| Formula | Symmetry | Functional | Result |
|---|---|---|---|
| TaZn2 | Pmm2 | ML-r²SCAN | interband contribution to ε2 at 0.75 eV 37.7 |
| Ru2Se3S | P21 | ML-r2SCAN+rVV10 | estimated minimum direct band gap with spin-orbit coupling 0.84 eV |
| SrSi2AgGe4As8 | P3m1 | ML-r²SCAN | interband contribution to ε2 at 5 eV 11.8 |
| Y2MnN2 | P4/mmm | ML-r²SCAN | absolute DOS spin polarization at EF 0.3 % |
| CaLaLiAu | Amm2 | ML-r²SCAN | second-order elastic constant C44 15.1 GPa |
| Pd2Ag5Al | Pbam | ML-r²SCAN | density of states at the Fermi energy 0.249 per eV per atom |
| Y2InSe | R-3m | ML-r2SCAN+rVV10 | spectral reflectance R(λ) at 450 nm 43.6 % |
| ordered AlSb0.125As0.875 | F-43m | ML-r²SCAN | Poisson ratio (ν) 0.252 |
| YGe3 | Pm-3m | ML-r²SCAN | absorption cross section per unit volume of a small sphere in water from 700 to 1350 nm 2.21 μm²/μm³ |
| CdCN3H6Cl3 | C2/c | ML-r2SCAN+rVV10 | slope of Eg versus pressure 22 meV/GPa |
| Na2IrO5 | C2/c | ML-r²SCAN | worst-axis resistivity scaling figure of merit ρ0 × λ 303 ×10⁻¹⁶ Ω m² |
| I41md NbAs(103) on Fm-3m SrS(100) | - | ML-r2SCAN+rVV10 | shortest interfacial contact distance 2.81 Å |